Estimates, from a fitted model

# ML-estimated room-temperature thermal conductivity [W/(m K)]; ML-estimated T_m [K]
BaSrAsO3F (P4/nmm) 1.27 1400
ZnSnP0.23As1.77 2.58 1000
SiS3 4.04 670
ZnP 3.11 1200
Bi2Er1.2K4.8Mn 1.15 1000
AgCs2Sb 0.63 840
Li0.3TaO1.9Te0.1 (P6_3/mmc) 3.29 1900
LaSbP0.1Se1.9O 1.25 1300
AuPt2 (Fm-3m) 66 1700
TmCoSn 2.41 1600
Eu2TeO2F2 1.96 1500
LiNi3I7O22 1.62 840
NaAg3Te2 0.297 1000
MgZn2N2 6.2 1600
Pb0.87Sn0.13S 0.89 1200
Mg4MnIn2 13.6 880
Nb2S5 (Pbam) 3.17 1300
Cs3MgGeSbP2 0.90 1000
ErTl9Te6 0.429 950
Na7SnBr3O13 1.31 910
K2Ga2SnS6 1.17 1000
Mn(NH3)2Cl2 1.45 570
Zr0.9C0.1N0.56 16.3 2700
Ge2.97Si0.03Cl3.71O0.22 0.70 390
CsSc(WO4)2 2.21 1600
Rb4Pd3Cl10 0.96 680
B3Ca5O14TbYb2 3.39 2000
TiPtAs 3.13 1600
SbCuTe2 3.47 770
V5Te4 (I4/m) 3.25 1600
AgBiO2 1.75 1200
PrFe4N12 (Im-3) 7.7 1200